Machine-learning estimates, not calculations

P on the Hf site paired with W substituting for Hf in monoclinic HfO2 was studied in ML-HSE06, where its binding energy (positive if they attract) (P_Hf(-1) + W_Hf(0) → P_Hf–W_Hf(-1)) equals 0.2 eV.